BiV2SbO8 (C2), (100) surface / ML-r²SCAN / valence band maximum below the vacuum level: 7.2 eV
Cs2SiTe3 (C2/m) / ML-HSE06 with spin-orbit coupling where it matters, averaged at 300 K, over all directions / ⟨m_h*⟩ (HSE06): 1.4 m0
ZnMg2O3 (P-3m1), Al substituting for Zn / ML-HSE06 (remark: further charges may be stable) / trap level E_t − E_v (+/0): 5.0 eV
ZnSr2Si2O7 (C2/c) / ML-r²SCAN (remark: without LO-TO splitting) / highest phonon wavenumber at q = 0 (without LO–TO splitting): 1019 cm⁻¹
Al2AgPr (R-3m) / ML-r²SCAN / intrinsic resistivity at 300 K: 41 μΩ-cm
AlBaBO4(100) surface (Cmcm), from the bulk band edges / ML-r²SCAN / valence band maximum below the vacuum level: 5.3 eV
P-Ti3AlC(100)/tetragonal Cu2CdSiTe4(001) stack / ML-r2SCAN+rVV10 (remark: this method failed a lab check) / separation work: 1.8 J/m²
BaZrS3 (Pnma), Co on Zr's site, in the growth that favours it most / ML-r2SCAN+rVV10 with HSE06 band edges (remark: further charges may be stable) / defect formation energy at mid-gap: 1.7 eV
YSr2SbO6(100) surface (Fm-3m) / ML-r²SCAN / valence band maximum below the vacuum level: 4.7 eV
GaAl4N5 (Imm2), interstitial Al / ML-HSE06 (remark: further charges may be stable) / trap level E_t − E_v (+/0): 4.4 eV
InAgSrS3 (Cmcm) / ML-r²SCAN / effective hole mass: 1.2 m0
melt-quenched amorphous Ge0.25Se0.38S0.37 / an ML model of a learned potential / mass density ρ_m: 3.1 g/cc
AuCuSi2 (P21/m) / ML-r²SCAN / formation energy per atom: 0.0 eV atom⁻¹
Ti2NbPd3Pt3 (Imm2), (100) surface / ML-RPBE / RPBE adsorption energy of C: 2.2 eV
chalcopyrite CuInTe2(110) covered by fcc Ni(100) / ML-r2SCAN+rVV10 with HSE06 band edges (remark: this method failed a lab check) / Schottky barrier to the conduction band: 0.2 eV
Al2ZnTeSe3 (P1) / ML-r2SCAN+rVV10 / effective hole mass: 0.8 m0
a-GeO2/monolayer MoS2 heterojunction / ML-r2SCAN with hybrid band edges (remark: a learned potential made the glass; this method failed a lab check) / electron barrier from MoS2 into GeO2: 0.8 eV
melt-quenched amorphous Ge0.11Te0.06Se0.83 / ML-r2SCAN with HSE06's shift (remark: a learned potential made the glass; this method failed a lab check) / estimated optical band gap E_g from the Tauc plot: 1.4 eV
C18H16O4S2 (P-1) / ML-r2SCAN+rVV10 / effective hole mass: 6 m0
Y2S3(131) surface (C2/m), from the bulk band edges / ML-HSE06 / valence band maximum below the vacuum level: 6.0 eV
AgMnSe2 (P-3m1) / ML-r²SCAN / formation energy per atom: -0.5 eV atom⁻¹
Sc2GeTe (Ccce), neutral vacancy on the Te sublattice, Te-rich / ML-r²SCAN / defect formation energy: 3.8 eV
AlLiK2As2(010) surface (Ibam) / ML-r2SCAN+rVV10 / valence band maximum below the vacuum level: 1.9 eV
Ta6SrO16 (Cm), antisite O on the Sr sublattice, growth conditions giving the lowest defect formation energy / ML-r2SCAN with HSE06 band edges (remark: further charges may be stable) / defect formation energy at mid-gap: 2.5 eV
V3BaNS4(20-1) surface (C2/m) / an ML model of the study of adsorption in HSE06 (starting from r2SCAN's structures) / S adsorption energy (HSE06): -0.3 eV
MoFr2F6 (I4/mmm) / ML-HSE06 / ε_∞: 2.3
I4/mmm Ba2ZnN2(001) on F-43m GaAs(100), fit 2 / ML-r2SCAN+rVV10 with HSE06 band edges / hole barrier from Ba2ZnN2 into GaAs: -0.2 eV
Tc3Mo on amorphous Al2O3 / ML-r²SCAN (remark: a learned potential made the glass; this method failed a lab check) / effective work function (EWF): 4.1 eV
melt-quenched amorphous SiCaOxNy (Si:Ca = 72:28, O:N = 74:26) / ML-r2SCAN with HSE06's shift (remark: a learned potential made the glass; this method failed a lab check) / estimated optical band gap E_g from the Tauc plot: 5.6 eV
ScTiO2 (R-3m) / ML-r²SCAN / shear modulus: 100 GPa
orthorhombic SiS2(010) on top of tetragonal CuInSe2(110) / ML-r2SCAN+rVV10 with HSE06 band edges / hole barrier from SiS2 into CuInSe2: -1.6 eV
orthorhombic MgTi2O5(001) on top of rhombohedral B6As(01-12) / ML-r2SCAN+rVV10 with HSE06 band edges / hole barrier from MgTi2O5 into B6As: -2.2 eV